Estimates, from a fitted model

For each compound: ML-estimated band gap [eV]; ML-estimated formation energy [eV per atom]; ML-estimated incompressibility [GPa]; ML-estimated Debye temperature [kelvins]
In$_{0.8}$Ga$_{0.2}$N: 1.26 -0.20 139 420
Ge1 Se2 Zn1: 1.62 -0.57 33.8 218
K$_{1.8}$Rb$_{0.2}$SnO$_{3}$: 3.60 -1.91 53 314
Hf1 Na5 Sb3: 0.89 -0.55 25.4 203
InCuSe$_{0.52}$S$_{1.48}$: 1.36 -0.59 64 256
Al2 Se6 Si1 Sn1 (Fdd2, orthorhombic): 2.03 -0.74 30.0 206
AuSe2: 0.65 -0.05 36.8 173
Br1 Nd1 O3 Ti1: 3.27 -3.28 82 342
Ga2 Ge1 H2 S6: 3.49 -0.60 23.2 261
Ca$_{1.9}$Mg$_{0.1}$HfS$_{4}$: 2.59 -2.12 60 291
Ce$_{3}$Ag$_{0.7938}$Cu$_{0.0162}$SnS$_{7}$: 1.95 -1.75 61 261
Cu$_{2}$CoSnS$_{0.6}$Se$_{3.4}$: 1.10 -0.36 60 240
Lu$_{0.8}$Er$_{0.2}$VO$_{4}$: 3.68 -3.14 142 408
Cu$_{2}$Zn$_{0.02}$Cd$_{0.98}$GeSe$_{4}$: 1.24 -0.41 64 236
ZrCs$_{0.98}$Tl$_{1.02}$S$_{3}$: 1.86 -1.44 28.0 180
CsTmCdS3 (Cmcm): 3.23 -1.67 29.6 197
Tl0.98Cu0.02CeSe2 (R-3m): 1.55 -1.55 38.7 173
I2 O1: 1.36 -0.15 15.8 135
Ag2 Se4 Si2 Te1: 2.17 -0.38 35.0 168
SeIN: 2.06 0.42 12.2 127
Cs$_{0.99}$FK$_{0.01}$: 9.87 -2.87 24.5 173
boron oxyfluoride (BOF): 9.80 -2.82 15.9 388
Br6 Tl2 W1: 1.61 -0.80 17.5 111
As4 O18 Sr2 Te3: 4.05 -1.73 52 315
AlAs$_{0.4}$Sb$_{0.6}$ (F-43m, cubic): 1.66 -0.38 65 327
Eu$_{4}$C$_{1.97}$Ag$_{0.03}$N$_{4}$F$_{5}$: 2.55 -2.41 69 298
SnS$_{1.88}$O$_{0.12}$: 2.11 -0.57 31.4 236
Nb2 P1 Rb1 Sb10: 0.51 -0.23 43.2 212
Li3MnHg3P3Se13: 1.99 -0.52 32.6 178
B2 Ca3 Ge4 O14: 5.44 -2.60 117 510
Al3 S6 Y1: 3.17 -1.62 54 361
Ba2LuNbS6: 1.43 -1.97 69 266